Estimates from a network trained on simulations for materials that may not exist (not simulated directly)

Within ML-hybrid DFT (HSE06), monoclinic CsY5Te8 (C2/m, monoclinic) is found to have an estimated bandgap of 1.57 eV.
YBeSn (P63mc) was studied in ML-hybrid DFT (HSE06), where its estimated bandgap equals 0.00 eV.
Within ML-hybrid DFT (HSE06), triclinic BaAu2Te2S6 (P-1, triclinic) is found to have an estimated bandgap of 2.18 eV.
CuGaGeS4 (P4122) was studied in ML-hybrid DFT (HSE06), where its estimated bandgap equals 1.71 eV.
Within ML-hybrid DFT (HSE06), cubic Tl4U3NpS12 (Im-3m, cubic) is found to have an estimated bandgap of 1.31 eV.
Within ML-hybrid DFT (HSE06), tetragonal NaLiUO4 (I4mm, tetragonal) is found to have an estimated bandgap of 3.95 eV.
Na2Sr4N (I41/amd) was studied in ML-hybrid DFT (HSE06), where its estimated bandgap equals 0.00 eV.
tetragonal Ba2ZnO2F2 (I4/mmm, tetragonal) was studied in ML-hybrid DFT (HSE06), where its estimated bandgap equals 2.81 eV.
Within ML-DD-r2SCANH with spin-orbit coupling, K3SbAs2P6O18 (P21) is found to have an estimated bandgap of 7.50 eV.
tetragonal CsMnTlCl5 (P4/n, tetragonal) was studied in ML-hybrid DFT (HSE06), where its estimated bandgap equals 1.11 eV.
monoclinic ZnInGaAsPS (Cm, monoclinic) was studied in ML-hybrid DFT (HSE06), where its estimated bandgap equals 1.61 eV.
monoclinic Sr3Au2Sb2 (C2/m, monoclinic) was studied in ML-hybrid DFT (HSE06), where its estimated bandgap equals 0.00 eV.
Within ML-hybrid DFT (HSE06), hexagonal K10LaBe3Cu2As7 (P6_3mc, hexagonal) is found to have an estimated bandgap of 1.46 eV.
cubic La3AlO (Pm-3m, cubic) was studied in ML-hybrid DFT (HSE06), where its estimated bandgap equals 0.00 eV.
tetragonal ZnTc2SnSe4 (I-4, tetragonal) was studied in ML-hybrid DFT (HSE06), where its estimated bandgap equals 0.87 eV.
trigonal RbY2SbTe2 (P-3m1, trigonal) was studied in ML-DD-RSH-CAM with spin-orbit coupling, where its estimated bandgap equals 0.83 eV.